These calculated values have been blurred a little, so none is exact

We ran approximate r²SCAN on Br migration by the interstitial mechanism in SiC in F-43m (3C, charge -1) (remark: The final single points moved r2SCAN's barrier by -0.14 eV, so it depends on the k-points, or on which electronic state a run finds) and found that its migration barrier (in all three dimensions) is 1.41 eV.